Estimated by a model fitted to DFT

Compound & Theory & Remark & Work of interfacial separation [J/m^2] \\
\hline
Pt(111) [Fm$\bar{3}$m]/BaBr$_2$(001) [Pnma] & surrogate r²SCAN+rVV10 & this method failed a lab check: work of separation & 0.8 \\
Cmc21 BaMgF4(010) on P21/c Ca3WO6(10-1) & surrogate r²SCAN+rVV10 & - & 0.9 \\
HfO$_2$(101) [P4$_2$/nmc]/KAuO$_2$(011) [Pmmm] & surrogate r²SCAN+rVV10 & - & 1.1 \\
MoB$_2$(10$\bar{1}$1) [R$\bar{3}$m]/AgGaTe$_2$(101) [I$\bar{4}$2d] & surrogate r²SCAN+rVV10 & this method failed a lab check: work of separation & 2.1 \\
Mg(0001) [P6$_3$/mmc]/Zr$_2$Ni(211) [I4/mcm] & surrogate r²SCAN+rVV10 & - & 2.2 \\
Be(0001) [P6$_3$/mmc]/V$_2$GaC(10$\bar{1}$0) [P6$_3$/mmc] & surrogate r²SCAN+rVV10 & - & 2.1 \\
Im-3m W(111) on R-3 MnTiO3(0001) & surrogate r²SCAN+rVV10 & this method failed a lab check: work of separation & 2.2 \\
P63/mmc Cr2AlC(0001) on Pmc21 AlGaN2(010) [wurtzite (10-10)] & surrogate r²SCAN+rVV10 & this method failed a lab check: work of separation & 2.9 \\
TaN(11$\bar{2}$0) [P$\bar{6}$m2]/Co(0001) [P6$_3$/mmc] & surrogate r²SCAN+rVV10 & - & 3.6 \\
CuAl$_2$(110) [I4/mcm]/AlF$_3$(0001) [R$\bar{3}$c] & surrogate r²SCAN+rVV10 & this method failed a lab check: work of separation & 0.6 \\
Ta(110) [Im$\bar{3}$m]/Rb$_2$CaH$_4$(001) [I4/mmm] & surrogate r²SCAN+rVV10 & this method failed a lab check: work of separation & 0.6 \\
Pm-3m VIr3(100) on Pn-3m Cu2O(110) & surrogate r²SCAN+rVV10 & this method failed a lab check: work of separation & 3.3 \\